BaGd2MgAlSi3O11N (F222) was studied in ML-DFT-r2SCAN, where its bulk modulus B0 equals 147 GPa.
orthorhombic Sc₃Li₂Pd₃ (Immm) was studied in ML-DFT-r2SCAN, where its unscreened plasma frequency equals 4.2 eV.
triclinic CaC₂O₂As₂H₆I₂ (P1̄) was studied in ML-DFT-HSE06, where its high-frequency relative permittivity equals 3.4.
Within ML-r2SCAN+D4, the (111) surface of NaCaHgAlS4 (Pc) is found to have an E_vac − E_VBM of 5.5 eV.
rhombohedral Ag₃CuO₂ (R3̄m) was studied in ML-DFT-r2SCAN, where its total (electronic + ionic) dielectric constant equals 9.
Sb₃Mo in contact with SiO₂ was studied in ML-DFT-r2SCAN (remark: a learned potential made the glass), where its rigid work of separation equals 0.0 J m⁻².
Within ML-DFT-r2SCAN, HgBe7Te8 (C2) (at 300 K) is found to have a monoisotopic lattice thermal conductivity of 8 W/m-K.
Within ML-DFT-r2SCAN, the (110) face of orthorhombic MgGa₄S₇ (Pmn2₁) is found to have an E_vac − E_VBM of 6.5 eV.
The (101̄1) face of rhombohedral MnAs₂Se₄ (R3̄m) was studied in ML-r2SCAN+rVV10, where its surface energy σ equals 0.4 J m⁻².
the AlₓGa₁₋ₓSb (x = 0.9375)/InₓGa₁₋ₓAs (x = 0.1875) heterojunction on a (001) InAs substrate was studied in ML-HSE06+SOC (remark: this method failed a lab check), where its conduction band offset (In₀.₁₈₇₅Ga₀.₈₁₂₅As relative to Al₀.₉₃₇₅Ga₀.₀₆₂₅Sb) equals -1.2 eV.
monolayer Sb2Te3 on Mg(0001) was studied in ML-r2SCAN+rVV10 with HSE06 band edges (remark: this method failed a lab check), where its electron injection barrier equals -0.4 eV.
Sb vacancy in NaCu2SbS4 (I-42m) was studied in ML-DFT-HSE06 (remark: further charges may be stable), where its (+1/0) charge transition level above the VBM equals 0.8 eV.
Within ML-r2SCAN+rVV10, 80.2Bi₂O₃-8.5Al₂O₃-11.3SrO glass (mol%) (remark: a learned potential made the glass) is found to have a gravimetric density of 7.8 g/cc.
Within ML-r2SCAN+rVV10 with HSE06 band edges, CuInS₂(110) on zinc-blende BN(100) is found to have a valence band offset (CuInS₂ relative to BN) of 1.0 eV.
Within ML-HSE06 with spin-orbit coupling where it matters, averaged at 300 K, over all directions, orthorhombic Sr₂CdSbP (Cmc2₁) (carriers: holes) is found to have an average hole effective mass (HSE06) of 0.3 mₑ.
Sb₂TeSe₂(0001) on trigonal SiO₂(101̄0) was studied in ML-r2SCAN+rVV10 with HSE06 band edges, where its valence band offset (Sb₂TeSe₂ relative to SiO₂) equals 3.8 eV.
Within ML-DFT-r2SCAN, orthorhombic ErLuS₃ (Pnma) is found to have a heat of formation of -2.4 eV atom⁻¹.
The (110) face of monoclinic PbAu₂F₈ (C2/c) (from the bulk band edges) was studied in ML-DFT-HSE06, where its E_vac − E_VBM equals 9.5 eV.
CaPd2O4 (I41/a) was studied in ML-DFT-r2SCAN, where its bulk modulus B0 equals 129 GPa.
Within ML-r2SCAN+rVV10 with HSE06 band edges, CuPd(110) deposited on baddeleyite-structured HfO₂(001) is found to have an electron injection barrier of 2.0 eV.
Within ML-r2SCAN+U, MnHf2O6 (P-31m) is found to have a bulk modulus B0 of 228 GPa.
monoclinic Si(SO₄)₂ (C2/c) was studied in ML-DFT-HSE06, where its high-frequency relative permittivity equals 2.3.
Within ML-r2SCANh, a neutral S vacancy in Na2P2S6 (P21/m) (S-rich) is found to have a formation enthalpy of 0.9 eV.
tetragonal Li₂EuSnTe₃S (P4/mmm) was studied in ML-r2SCAN+rVV10 (remark: without LO-TO splitting), where its top zone-centre optical mode equals 364 cm-1.